# Properties predicted by machine learning for materials that may not exist (not first-principles results)

ML-r²SCAN run on tetragonal Cu₆PdNi [P4/mmm, no. 123] finished: plasma frequency = 6.08 eV
ML-HSE run on hexagonal SrGe₂P₂ [P6₃/mmc, no. 194], P-site C (remark: further charges may be stable) finished: transition level above valence band (0/-1) = 0.02 eV
ML-HSE run on trigonal AlHgSeBr [P3m1, no. 156] finished: predicted band gap = 2.38 eV
ML-r2SCAN with HSE06 band edges run on PdZn on 6H-SiC(0001) (remark: this method failed a lab check) finished: electron barrier = 1.43 eV
ML-r2SCAN+rVV10 with HSE06 band edges run on cubic CdTe (110) on monoclinic In₂Ge₂O₇ (111) finished: valence offset (film less substrate) = 2.78 eV
ML-r²SCAN run on amorphous As68Sc21Ta11 oxide (remark: a learned potential made the glass) finished: predicted gap with tail states = 3.54 eV
ML-r2SCAN+rVV10 with HSE06 band edges run on Bi2Te2S [R-3m], Mg on Bi's site (remark: further charges may be stable) finished: transition level above valence band (+1/0) = 0.01 eV
ML-r2SCAN with hybrid band edges run on a-Er₂Co₂O₅–GaN interface (remark: a learned potential made the glass; this method failed a lab check; 4f levels left out) finished: electron barrier = 1.05 eV
ML-GGA-PBEsol run on Cr4B3N [Cmcm] finished: formation energy = -0.60 eV/atom
ML-HSE run on triclinic BaSb₄Te₂F₁₄ (100) surface [P1, no. 1], from the bulk band edges finished: ionization potential = 7.08 eV
ML-r2SCAN+rVV10 run on tetragonal Pt₂DyLa₂ [P4/mbm, no. 127] finished: shear modulus = 19.0 GPa
ML-r²SCAN run on amorphous HfYTeOx (Hf:Y:Te = 60:24:16) (remark: a learned potential made the glass) finished: static dielectric constant = 18.6